Estimated by a model fitted to DFT

estimated r2SCAN+rVV10 gives cubic C (110) with a RuTe$_2$ (100) overlayer a work of separation of 1.44 J/m2. estimated r2SCAN+rVV10 predicts that Ta$_2$Se (001) with a hexagonal La (0001) overlayer has a work of separation of 1.56 J/m2. estimated r2SCAN+rVV10 predicts that ScAl$_3$N$_4$ (010) [wurtzite (11-20)] with a ZrH$_2$ (101) overlayer (remark: this method failed a lab check: work of separation) has a work of separation of 1.53 J/m2. estimated r2SCAN+rVV10 predicts that Co$_2$Si (100) with a TmIn$_3$ (100) overlayer has a work of separation of 3.45 J/m2. estimated r2SCAN+rVV10 gives ScGe (010) with a CuS$_2$ (100) overlayer a work of separation of 2.06 J/m2. estimated r2SCAN+rVV10 predicts that PtIn$_2$ (111) with a ScAl$_3$ (100) overlayer has a work of separation of 1.91 J/m2. estimated r2SCAN+rVV10 predicts that ThN (100) with a Hf$_3$Si$_2$ (100) overlayer has a work of separation of 2.97 J/m2. estimated r2SCAN+rVV10 gives CuInTe$_2$ (103) with a NbP (101) overlayer (remark: this method failed a lab check: work of separation) a work of separation of 1.98 J/m2. estimated r2SCAN+rVV10 gives the Tl (0001)–rutile-structured GeO$_2$ (100) interface (remark: this method failed a lab check: a work of adhesion's change between two substrates) a work of separation of 0.58 J/m2. estimated r2SCAN+rVV10 gives P63/mmc Cd(10-11) on Pm-3m CsAu(110) (remark: this method failed a lab check: work of separation) a work of separation of 0.78 J/m2. estimated r2SCAN+rVV10 gives the V (110)–Ta$_2$O$_5$ (110) interface (remark: this method failed a lab check: a work of adhesion's change between two substrates) a work of separation of 2.49 J/m2. estimated r2SCAN+rVV10 gives AlAs (111)A with a NaHoS$_2$ (0001) overlayer a work of separation of 0.83 J/m2.